Ba2Zn4AlSi3 in P-4m2 by ML-DFT (r2SCAN) → predicted band gap 0.00 eV
triclinic SrGa2Si2O8 in No. 2 by ML-r²SCAN+rVV10 → predicted band gap 4.71 eV